Formula, Functional, Remark, ΔE_f [eV per atom]
amorphous 62.4HfO₂-17.6Nb₂O₅-20SiO₂ (mol%), ML-r²SCAN+rVV10, a learned potential made the glass, -3.3
amorphous Si54B31Na10Ti5 oxide, ML-r²SCAN+rVV10, a learned potential made the glass, -2.8
amorphous H₄₂Hf₂₈Si₁₁N₁₉ (density 2.577 g/cm³), ML-r²SCAN+rVV10, a learned potential made the glass, -0.7
amorphous 39.9Nb₂O₅-60.1ZrO₂ (mol%), ML-r²SCAN+rVV10, a learned potential made the glass, -3.2
amorphous Hf48Ge27Ni13La12 oxynitride with 12% N, ML-r²SCAN+rVV10, a learned potential made the glass, -2.8
amorphous 76.4ZnO-18.8SnO₂-4.7Al₂O₃ (mol%), ML-r²SCAN+rVV10, a learned potential made the glass, -1.8
amorphous Mg₄₉Co₁₆B₁₂Ta₂₃, ML-r2SCAN meta-GGA, a learned potential made the glass, 0.1
amorphous 62SnO₂-21MgO-17ZnO (mol%), ML-r²SCAN+rVV10, a learned potential made the glass, -1.9
amorphous Fe₉₀B₆C₄, ML-r2SCAN meta-GGA, a learned potential made the glass, 0.1
amorphous Si₀.₆₂Ba₀.₃₈O₀.₄₇N₀.₇₆₇, ML-r²SCAN+rVV10, a learned potential made the glass, -1.9
amorphous 75.7Ga₂O₃-10.8ZnO-4.5In₂O₃-9ZrO₂ (mol%), ML-r²SCAN+rVV10, a learned potential made the glass, -2.1
amorphous Te₅₆Al₂₅B₁₁Si₈, ML-r2SCAN meta-GGA, a learned potential made the glass, -0.2
amorphous Ni₅₃Co₃₄B₁₃, ML-r2SCAN meta-GGA, a learned potential made the glass, 0.0
amorphous Ti₀.₈₄Y₀.₁₆O₁.₃₉₆N₀.₃₄₉, ML-r²SCAN+rVV10, a learned potential made the glass, -3.0
amorphous Si₀.₆₂Al₀.₂Ti₀.₁₈O₁.₃₁₂N₀.₃₉₂, ML-r²SCAN+rVV10, a learned potential made the glass, -2.6
amorphous 39PbO-37MgO-24WO₃ (mol%), ML-r²SCAN+rVV10, a learned potential made the glass, -2.2
amorphous 77.3HfO₂-22.7Nb₂O₅ (mol%), ML-r²SCAN+rVV10, a learned potential made the glass, -3.4
amorphous Hf51Ni25Ti24 oxide, ML-r²SCAN+rVV10, a learned potential made the glass, -3.3
amorphous 40.2GeO₂-30.4HfO₂-20.7ZrO₂-8.7La₂O₃ (mol%), ML-r²SCAN+rVV10, a learned potential made the glass, -3.0
amorphous 49.7ZnO-34.7SnO₂-15.6Ga₂O₃ (mol%), ML-r²SCAN+rVV10, a learned potential made the glass, -1.8
amorphous Ca₆₇B₁₅W₁₈, ML-r2SCAN meta-GGA, a learned potential made the glass, 0.2
amorphous 59GeO₂-41ZnO (mol%), ML-r²SCAN+rVV10, a learned potential made the glass, -1.7
amorphous 51Nb₂O₅-25La₂O₃-24Sc₂O₃ (mol%), ML-r²SCAN+rVV10, a learned potential made the glass, -3.3
amorphous Mg52Zr37La11 oxide, ML-r²SCAN+rVV10, a learned potential made the glass, -3.3
amorphous Ge₂₄Si₉Sb₆₇, ML-r²SCAN+rVV10, a learned potential made the glass, 0.2
amorphous Ge₅₃Se₃₉Te₈, ML-r²SCAN+rVV10, a learned potential made the glass, -0.1
amorphous Sn51B37Ga12 oxide, ML-r²SCAN+rVV10, a learned potential made the glass, -2.0
amorphous Cd62Ge29Ga9 oxide, ML-r²SCAN+rVV10, a learned potential made the glass, -1.6
amorphous As₂₃In₂₂Se₃₉S₁₆, ML-r²SCAN+rVV10, a learned potential made the glass, -0.3
amorphous Si₀.₆₉Sr₀.₃₁O₁.₄₉₅N₀.₁₃, ML-r²SCAN+rVV10, a learned potential made the glass, -2.9
amorphous 46.1ZnO-25.8SiO₂-12.4Ga₂O₃-15.7WO₃ (mol%), ML-r²SCAN+rVV10, a learned potential made the glass, -2.2
amorphous 52.7Lu₂O₃-47.3SiO₂ (mol%), ML-r²SCAN+rVV10, a learned potential made the glass, -3.5